Q: What does ML-r2SCAN+U shifted to the HSE06 gap give for Ag2O3 (Fdd2)?
A: The photon energy at which the direct absorption coefficient reaches 10 μm⁻¹ is 2.3 eV.

Q: What does ML-r2SCAN shifted to the HSE06 gap give for orthorhombic AgHfRbS2Se (Pnn2, orthorhombic)?
A: The Δn (long-wavelength limit) is 0.25.

Q: What does ML-r2SCAN give for orthorhombic Zr-Ga-In compound Zr2GaIn5 (Pbam, orthorhombic)?
A: The ε2^inter(0.75 eV) is 38.

Q: What does ML-r2SCAN+U give for triclinic Mn6O30PbSi11 (P1, triclinic)?
A: The magnetization M is 0.00 Bohr magnetons per atom.

Task: estimate the ML-r2SCAN result for orthorhombic F7GeLiNa (Pmn2_1, orthorhombic) (T = 300 K).
Answer: median heat-carrier lifetime 2.6 ps

Task: estimate the ML-r2SCAN+rVV10 and HSE06 result for monoclinic aluminum tin bromide (Al2SnBr8) (C2/m, monoclinic).
Answer: electronic dipole polarizability 37 Å³ per formula unit

Q: What does ML-r2SCAN give for MgNbN2 (Pnma)?
A: The absorption cross section per particle volume (C_abs/V) for a small sphere immersed in water, 400 to 700 nm is 15 μm²/μm³.

Task: estimate the ML-r2SCAN result for Ta3W13SnBi (I4mm).
Answer: ε2^inter(0.5 eV) 62

Q: What does ML-r2SCAN give for orthorhombic CaFe4MgNb5Si7 (Pmm2, orthorhombic)?
A: The elastic stiffness C11 is 278 GPa.

Task: estimate the ML-r2SCAN result for orthorhombic zirconium germanide (Zr6Ge5) (Ibam, orthorhombic).
Answer: mean imaginary part of the interband dielectric function from 800 to 2500 nm 28

Task: estimate the ML-r2SCAN result for orthorhombic yttrium gold phosphide (Y3AuP) (Cmcm, orthorhombic).
Answer: ρλ figure of merit along the worst transport axis 88 ×10⁻¹⁶ Ω m²

Task: estimate the ML-rev-vdW-DF2 result for rhombohedral arsenic (R-3m, rhombohedral).
Answer: crystal density 5.8 g/cc

Task: estimate the ML-r2SCAN shifted to the HSE06 gap result for monoclinic C10H8Er2N4O14S (C2/c, monoclinic).
Answer: Δn (long-wavelength limit) 0.23

Task: estimate the ML-PBEsol+U result for BaRe2MoO11 (P-1).
Answer: highest polar LO phonon frequency 1025 cm-1

Task: estimate the ML-r2SCAN result for hexagonal Gd-Ir-In compound GdIr2In (P6_3/mmc, hexagonal).
Answer: lowest plasmon energy ħω_pl 14 eV

Q: What does ML-r2SCAN give for cubic vanadium aluminum antimonide (V6AlSb) (Pm-3, cubic)?
A: The shear sound velocity is 2.9 km/s.